Machine-learning estimates, not calculations

hafnium zirconium oxide HfZrO4 (Pc), (Cr(i) + Ag(Zr)) complex, modeled as an ordered alloy by surrogate HSE (remark: shallow levels aren't counted) => (+3/+1) defect level above the top of the valence band 1.13 eV
gallium nitride GaN, (Vac(Ga) + W(Ga)) complex by estimated HSE (remark: shallow levels aren't counted) => (0/-1) defect level above the top of the valence band 2.6 eV